ML estimates for materials that may not exist (not first-principles results):

We ran ML-r²SCAN+D3 on amorphous Ge39As12S42Se7 (remark: a learned potential made the glass) and found that its formation energy per atom (ΔEf) is -0.14 eV atom⁻¹.